* barium zirconium antimonide Ba₄ZrSb₄ [P-1], v_Sb[0] center, under antimony-rich conditions: ML-r2SCAN+rVV10 E_f 3.36 eV
* iron cobalt boride FeCoB [Pmma], v_B[0] center, under boron-rich conditions: ML-r2SCAN E_f 1.24 eV
* Ca3HfAs4 [P4/mmm], neutral Ca vacancy, Ca-rich: ML-r2SCAN E_f 4.17 eV
* ordered Ba₃SnTe₁.₅SeS₁.₅ [Cc], v_Se[0] center, under selenium-rich conditions: ML-r2SCAN E_f 3.44 eV
* samarium molybdenum oxide Sm₂MoO₆ [C2/c], v_Mo[0] center, under molybdenum-rich conditions: ML-r2SCAN E_f 12.40 eV
* gold tin telluride AuSn₃Te₄ [R3m], v_Te[0] center, under tellurium-rich conditions: ML-r2SCAN E_f 0.97 eV
* Y2Co2Hf3O12 [Pc], neutral O vacancy, O-rich: ML-r2SCAN E_f 4.00 eV
* Ba2SrTm12Sn14O50 [P21/m], neutral Sn vacancy, Sn-rich: ML-r2SCAN E_f 9.34 eV
* magnesium zinc arsenide Mg₂ZnAs₂ [Ibam], v_As[0] center, under arsenic-rich conditions: ML-r2SCAN E_f 2.77 eV
* copper nickel oxide Cu₂NiO₄ [C2/c], v_O[0] center, under oxygen-rich conditions: ML-r2SCAN E_f 1.44 eV
* strontium vanadium oxide SrV₃O₇ [Pnma], Va_Sr[0] center, under strontium-rich conditions: ML-r2SCAN+U E_f 7.33 eV
* barium lanthanum iron sulfide BaLa₂FeS₅ [C2/c], v_Fe[0] center, under iron-rich conditions: ML-r2SCAN+rVV10 E_f 0.98 eV
* ScPt₅ intermetallic [P6/mmm], v_Pt[0] center, under platinum-rich conditions: ML-r2SCAN E_f 0.88 eV
* Ti2Sn [P63/mmc], neutral Ti vacancy, Ti-rich: ML-r2SCAN E_f 1.20 eV
* Rh₂BeAl intermetallic [P4/mmm], v_Al[0] center, under aluminum-rich conditions: ML-r2SCAN E_f 4.30 eV
* thulium manganese nitride Tm₂MnN₃ [Immm], v_N[0] center, under nitrogen-rich conditions: ML-r2SCAN+rVV10 E_f 1.39 eV
* LaY₁₂Ag₃WC₈ [P3m1], v_C[0] center, under carbon-rich conditions: ML-r2SCAN E_f 1.10 eV
* HfCO₄ [I4₁/a], v_Hf[0] center, under hafnium-rich conditions: ML-r2SCAN E_f 16.25 eV
* Mo3Te4 [P21/m], neutral Mo vacancy, Mo-rich: ML-r2SCAN E_f 1.41 eV
* Cs2Rb3Zr10N15 [I-4], neutral N vacancy, N-rich: ML-r2SCAN E_f 3.10 eV
* thortveitite-type In₂Si₂O₇, v_In[0] center, under indium-rich conditions: ML-r2SCAN E_f 10.76 eV
* strontium bismuth tantalum oxide Sr₂BiTa₃O₁₁ [Immm], v_O[0] center, under oxygen-rich conditions: ML-r2SCAN E_f 4.68 eV
* Dy2BiO2 [I4/mmm], neutral Dy vacancy, Dy-rich: ML-r2SCAN E_f 7.58 eV
* LiScGe₂O₆ [P2₁/c], v_O[0] center, under oxygen-rich conditions: ML-r2SCAN E_f 3.56 eV